CaCl2(010) [Pnnm]/SrTiO3(110) [Pm-3m] by ML-r2SCAN+rVV10 with HSE06 band edges -> valence offset (film less substrate) -0.3 eV